Estimated by a model fitted to DFT

Q: What does ML-estimated HSE06 hybrid DFT give for O on N's site next to interstitial Cl in wurtzite GaN (P63mc) (remark: shallow levels aren't counted)?
A: The (1+/0) CTL above the VBM is 1.68 eV.

Task: estimate the ML-predicted HSE06 hybrid DFT result for a pair made of the nickel interstitial and a silicon interstitial (Ni_i–Si_i) in silicon (Si) (remark: shallow levels aren't counted).
Answer: (2+/0) CTL above the VBM 0.49 eV